Estimates for ideal, clean interfaces

compound, theory, remark, result
I41md TaAs(001) on Pmc21 ScAlN2(110) [wurtzite (10-10)], ML-r2SCAN+rVV10, this method failed a lab check: work of separation, interface separation energy 2.95 J m⁻²
orthorhombic V3B4 (001) on tetragonal ZnGeP2 (100), ML-r2SCAN+rVV10, this method failed a lab check: work of separation, interface separation energy 2.91 J m⁻²
hexagonal Nb3Te4 (10-10) on orthorhombic GeS (100), ML-r2SCAN+rVV10, this method failed a lab check: work of separation, interface separation energy 0.77 J m⁻²
tetragonal BaTiO3 (110) on cubic ZnAl2O4 (110), ML-r2SCAN+rVV10, -, interface separation energy 2.8 J m⁻²
Fm-3m TiN(100) on I4/mmm Sr4P2O(001), ML-r2SCAN+rVV10, this method failed a lab check: work of separation, interface separation energy 0.7 J m⁻²
B32 LiGa (110) on cubic CaSe (100), ML-r2SCAN+rVV10, this method failed a lab check: work of separation, interface separation energy 0.55 J m⁻²
cubic LaMg2 (111) on α-Ta (110), ML-r2SCAN+rVV10, -, interface separation energy 2.71 J m⁻²
P63/mmc Nd(0001) on P4/mmm TiAl(101), ML-r2SCAN+rVV10, -, interface separation energy 2.65 J m⁻²
tetragonal MoO2 (001) on cubic Rb2TeCl6 (100), ML-r2SCAN+rVV10, this method failed a lab check: work of separation, interface separation energy 0.51 J m⁻²
hexagonal Nb5N6 (10-10) on cubic HfC (100), ML-r2SCAN+rVV10, -, interface separation energy 2.5 J m⁻²
orthorhombic Cr3C2 (001) on α-Al (110), ML-r2SCAN+rVV10, -, interface separation energy 3.47 J m⁻²
F-43m CdS(110) on Cmc21 BaMgF4(010), ML-r2SCAN+rVV10, -, interface separation energy 0.69 J m⁻²
Fd-3m LaNi2(100) on Pm-3m TiTc(111), ML-r2SCAN+rVV10, -, interface separation energy 3.53 J m⁻²
orthorhombic Cu3Ge (100) on tetragonal ZnF2 (100), ML-r2SCAN+rVV10, this method failed a lab check: work of separation, interface separation energy 0.56 J m⁻²
orthorhombic BaPd (010) on orthorhombic NiSi (001), ML-r2SCAN+rVV10, -, interface separation energy 1.87 J m⁻²
body-centered cubic Nb (110) on cubic Si (110), ML-r2SCAN+rVV10, this method failed a lab check: work of separation, interface separation energy 3.83 J m⁻²
hexagonal La (0001) on cubic KMnF3 (111), ML-r2SCAN+rVV10, this method failed a lab check: work of separation, interface separation energy 2.32 J m⁻²
Pm-3m SrMg(100) on P63/mmc YSF(0001), ML-r2SCAN+rVV10, this method failed a lab check: work of separation, interface separation energy 1.25 J m⁻²
tetragonal CuAl2 (110) on tetragonal MgSiAs2 (001), ML-r2SCAN+rVV10, this method failed a lab check: work of separation, interface separation energy 1.53 J m⁻²
cubic Laves phase HfMo2 (110) on defect chalcopyrite ZnAl2Se4 (001), ML-r2SCAN+rVV10, this method failed a lab check: work of separation, interface separation energy 2.34 J m⁻²
hexagonal Ti (0001) on tetragonal TaP (103), ML-r2SCAN+rVV10, -, interface separation energy 4.31 J m⁻²
Pb (111) on top of KBr (001), ML-r2SCAN+rVV10, this method failed a lab check: a work of adhesion's change between two substrates, work of interfacial separation per unit area 0.27 J m⁻²
cubic CaS (100) on tetragonal Ba2ZnN2 (001), ML-r2SCAN+rVV10, -, interface separation energy 1.15 J m⁻²
tetragonal TiAlN2 (001) [rock salt (100)] on trigonal SrMg2Bi2 (0001), ML-r2SCAN+rVV10, this method failed a lab check: work of separation, interface separation energy 0.99 J m⁻²
B2 TbZn (110) on orthorhombic LaLuO3 (001), ML-r2SCAN+rVV10, this method failed a lab check: work of separation, interface separation energy 1.83 J m⁻²
face-centered cubic Rh (100) on tetragonal Ta2Ni (110), ML-r2SCAN+rVV10, -, interface separation energy 6.24 J m⁻²
tetragonal TaRu (101) on cubic GaN (110), ML-r2SCAN+rVV10, this method failed a lab check: work of separation, interface separation energy 4.68 J m⁻²
tetragonal MgF2 (100) on orthorhombic BaI2 (001), ML-r2SCAN+rVV10, -, interface separation energy 0.39 J m⁻²
zircon-type ThSiO4 (100) on cubic GaAs (110), ML-r2SCAN+rVV10, -, interface separation energy 0.53 J m⁻²
cubic Rb2PbCl6 (111) on monoclinic AlNbO4 (001), ML-r2SCAN+rVV10, -, interface separation energy 0.26 J m⁻²
hexagonal Zr5Al3C (10-10) on tetragonal InGaP2 (112) [zincblende (110)], ML-r2SCAN+rVV10, this method failed a lab check: work of separation, interface separation energy 2.26 J m⁻²
P42/mnm GeO2(110) on Pnnm FeSe2(001), ML-r2SCAN+rVV10, -, interface separation energy 0.44 J m⁻²